Estimates for ideal, clean interfaces

formula	theory	remark	work of separation (WoS) [J m⁻²]
P-6m2 TaN(10-10) on Fm-3m ThO2(111)	estimated r²SCAN+rVV10	this method failed a lab check: work of separation	1
Pnma HfSi(001) on Cmc21 Rb2Se3(110)	estimated r²SCAN+rVV10	this method failed a lab check: work of separation	1.26
Fe(100) (Im-3m)/BaTe3(001) (P-42_1m) stack	estimated r²SCAN+rVV10	this method failed a lab check: work of separation	1.88
LaSe(100) (Fm-3m)/Zn2SnO4(001) (Imma) [spinel (100)] stack	estimated r²SCAN+rVV10	this method failed a lab check: work of separation	2.16
Fm-3m Ni(111) on P-31m Ta2N(0001)	estimated r²SCAN+rVV10	-	5.55
ZrMo2(111) (Fd-3m)/TiAl3(001) (I4/mmm) stack	estimated r²SCAN+rVV10	-	4.58
PtSi(100) (Pnma)/TiSe2(0001) (P-3m1) stack	estimated r²SCAN+rVV10	-	0.86
RuO2(110) (P4_2/mnm)/MgAu(100) (Pm-3m) stack	estimated r²SCAN+rVV10	-	3.75